Surrogate-model predictions

Fm-3m Ni(100) on Cmcm BaZnOS(001) by surrogate r2SCAN+rVV10 (remark: this method failed a lab check: work of separation) → work of separation W_sep 1.5 J/m^2
I4/mcm Pt3Ge(211) grown on I4/mmm La2BiO2(103) by surrogate r2SCAN+rVV10 → work of separation W_sep 1.82 J/m^2
Ga(010) on V2O5(001) (shcherbinaite structure) by surrogate r2SCAN+rVV10 (remark: this method failed a lab check: a work of adhesion's change between two substrates) → work of separation W_sep 0.99 J/m^2
Cmcm ZrGe2(010) on R-3m CdCN2(01-12) by surrogate r2SCAN+rVV10 (remark: this method failed a lab check: work of separation) → work of separation W_sep 1.4 J/m^2
P6_3/mcm Sc5Si3(10-10) grown on Fm-3m KI(110) by surrogate r2SCAN+rVV10 (remark: this method failed a lab check: work of separation) → work of separation W_sep 0.56 J/m^2
Hf(0001)–AlN(10−10) interface by surrogate r2SCAN+rVV10 (remark: this method failed its lab check) → work of separation W_sep 2.84 J/m^2
Fddd SrN6(011) grown on F-43m LiZnN(110) by surrogate r2SCAN+rVV10 → work of separation W_sep 0.6 J/m^2
Pm-3m LaZn(110) grown on Immm RbO(001) by surrogate r2SCAN+rVV10 (remark: this method failed a lab check: work of separation) → work of separation W_sep 0.19 J/m^2
Pnma CaTiO3(001) grown on R3c BiAlO3(11-20) by surrogate r2SCAN+rVV10 → work of separation W_sep 2.85 J/m^2
Pm-3m BaNbO3(100) on I4/mmm In(101) by surrogate r2SCAN+rVV10 → work of separation W_sep 1.1 J/m^2
I4/mcm AgAuF4(112) on P-6m2 InSe(0001) by surrogate r2SCAN+rVV10 → work of separation W_sep 0.3 J/m^2
P3_221 CaIr2P2(10-10) grown on Pnma SnSe(100) by surrogate r2SCAN+rVV10 → work of separation W_sep 1.09 J/m^2